Values estimated by a neural network for materials that may not exist (not first-principles results)

When TeO2Cl2 (space group Cc, no. 9) is calculated with ML-r²SCAN+D4, the shear elastic modulus is 12 GPa.
We ran ML-r²SCAN+rVV10 on monolayer arsenene on Os(0001) and found that its work of adhesion W_adh for rigid separation is 2.0 J/m².
We ran ML-r²SCAN+rVV10 on half-Heusler LiAlSi(110) on cubic ZnTe(110) (remark: this method failed a lab check) and found that its work of interfacial separation is 1.3 J/m².
When melt-quenched amorphous SbSeS (atomic ratio Sb:Se:S = 21:68:11) is calculated with ML-r²SCAN with HSE06's shift (remark: a learned potential made the glass; this method failed a lab check), the predicted Tauc gap is 1.3 eV.
We ran an ML model of a dielectric-dependent hybrid+SOC on β-Al0.5In0.25Ga1.25O3/β-Al1.5Ga0.5O3 on β-Ga2O3(010) (remark: this method failed a lab check) and found that its conduction band offset ΔEc (positive if lower in β-Al0.5In0.25Ga1.25O3) is 1.2 eV.
We ran ML-r2SCAN meta-GGA on largely disordered BeHf on top of a-HfO2, with 7 O/nm² at the interface (remark: a learned potential made the glass; this method failed a lab check) and found that its effective work function is 3.5 eV.
We ran ML-r2SCAN meta-GGA on Al and V on each other's sites in Al7Co8V (space group Pm-3m, no. 221) (charge: 0) and found that its energy required to interchange two atoms on nearby lattice sites is 0.5 eV.
When VNbN (space group P3m1, no. 156) is calculated with ML-r2SCAN meta-GGA, the ρ(300 K) is 20 μΩ·cm.
We ran ML-r²SCAN+rVV10 on Al3Sc(111) on an orthorhombic perovskite-type NaTaO3(120) substrate (remark: this method failed a lab check) and found that its work of separation (WoS) is 1.0 J/m².
When ordered Mg1.5Hg1.5GaGe4AsN6 (space group P-1, no. 2) is calculated with ML-r2SCAN meta-GGA, the electron effective mass is 0.3 mₑ.
When an Y5Si3/c-BN(001) Schottky contact is calculated with ML-r2SCAN meta-GGA, the interfacial energy is 2.8 J/m².
When Pt2TiAl (space group Fm-3m) is calculated with ML-r2SCAN meta-GGA, the direction-averaged coefficient of linear thermal expansion (CLTE) at 300 K is 12 ppm/°C.
We ran ML-HSE06 hybrid DFT on Cr2Co3Hf5Li3Ge5 (space group C2, no. 5) and found that its predicted electronic band gap is 1.0 eV.
When CaHf2O5 (space group P21/c) is calculated with ML-GW (G0W0@r²SCAN), the predicted electronic band gap is 6.5 eV.
When the point defect Mg(Ga) in GaAuSe2 (space group Cc, no. 9) is calculated with ML-DD-RSH-CAM (remark: further charges may be stable), the acceptor level (0/-) above Ev is 0.1 eV.
We ran ML-r²SCAN+rVV10 with HSE06 band edges on Ga(010) on a rock salt-type SrO(001) substrate and found that its n-SBH is 2.3 eV.